Within ML-RPBE, a hexagonal AgNiSr2As2(11-20) slab (space group #187) is found to have a RPBE-calculated oxygen adsorption energy ΔE_O* of -0.38 eV. The (001) surface of Cr2Ni6Pt (space group C2/m) was studied in ML-DFT (r2SCAN), where its OOH adsorption energy (r2SCAN) equals 3.08 eV. The (001) surface of Ga2AlAs3 (space group I-4m2) was studied in an ML model of the study of adsorption in HSE06+D4 (starting from r2SCAN+rVV10's structures), where its ΔE_ads of O (HSE06-D4) equals 0.99 eV. Within ML-RPBE, the (110) surface of Hf3Ta3Fe5 (space group P42/mnm) is found to have a RPBE-calculated sulfur adsorption energy ΔE_S* of -3.23 eV.